Approximate values from a learned model for possibly hypothetical materials (not simulated directly):

We ran ML-DFT-r2SCAN on Ca4Ge5Pt2 [P2/m] and found that its interband ε2 (3 eV) is 11.5.
When Zr3PtAl3Sn2 [P-62m] is calculated with ML-DFT-r2SCAN, the interband ε2 (3 eV) is 16.3.
We ran ML-DFT-r2SCAN on BaK4 [I4/mmm] and found that its interband ε2 (3 eV) is 0.631.
We ran ML-DFT-r2SCAN on NbPt12Zn3 [P4/mmm] and found that its interband ε2 (3 eV) is 17.0.
When Ca2In17 [R-3m] is calculated with ML-DFT-r2SCAN, the interband ε2 (3 eV) is 7.67.
We ran ML-DFT-r2SCAN on MnZnIn [Pmmm] and found that its interband ε2 (3 eV) is 14.4.
We ran ML-DFT-r2SCAN on Fe4Co4Cu [Fmm2] and found that its interband ε2 (3 eV) is 15.9.
When CaPdZn2Si [Imm2] is calculated with ML-DFT-r2SCAN, the interband ε2 (3 eV) is 7.30.
When TmSc6Ga4Si4 [C2/m] is calculated with ML-DFT-r2SCAN, the interband ε2 (3 eV) is 13.6.
We ran ML-r²SCAN+rVV10 on Y6BiAs2Te3 [C2/m] and found that its interband ε2 (3 eV) is 8.0.
When NbIr5Al4 [Cmmm] is calculated with ML-DFT-r2SCAN, the interband ε2 (3 eV) is 14.6.
When Ta18Nb3Cu2Ni12Ge2Mo3 [P3m1] is calculated with ML-DFT-r2SCAN, the interband ε2 (3 eV) is 19.8.
We ran ML-DFT-r2SCAN on La6NiSe3S2 [C2/m] and found that its interband ε2 (3 eV) is 4.37.
When La9Nb2Pd4Pt2Rh [P21/m] is calculated with ML-DFT-r2SCAN, the interband ε2 (3 eV) is 11.6.
When La2Fe3Ga9 [Pm-3m] is calculated with ML-DFT-r2SCAN, the interband ε2 (3 eV) is 18.5.
When ZrNb2Ru3 [P4/mmm] is calculated with ML-DFT-r2SCAN, the interband ε2 (3 eV) is 28.3.
When Ti2MoPdN [P4/mmm] is calculated with ML-DFT-r2SCAN, the interband ε2 (3 eV) is 16.3.
We ran ML-DFT-r2SCAN on Y8Hf4Al3InTe4 [R-3m] and found that its interband ε2 (3 eV) is 11.1.
When AlCr3 [P4/mmm] is calculated with ML-DFT-r2SCAN, the interband ε2 (3 eV) is 20.4.
We ran ML-DFT-r2SCAN on Y2Pt4Ga5 [Fmmm] and found that its interband ε2 (3 eV) is 12.6.
When C1b MnRhSb is calculated with ML-DFT-r2SCAN, the interband ε2 (3 eV) is 13.4.
When Cu2HgAl3 [P-4m2] is calculated with ML-DFT-r2SCAN, the interband ε2 (3 eV) is 20.5.
When Bi4AgO7 [C2/m] is calculated with ML-DFT-r2SCAN, the interband ε2 (3 eV) is 2.18.
When TaZnNiIr4Pt5 [P312] is calculated with ML-DFT-r2SCAN, the interband ε2 (3 eV) is 19.4.